Estimated by a model fitted to DFT

beta-Ga2O3 in C2/m, interstitial C next to interstitial Na by estimated HSE06 hybrid DFT (remark: shallow levels aren't counted) => Ec − ε(3+/2+) 2.16 eV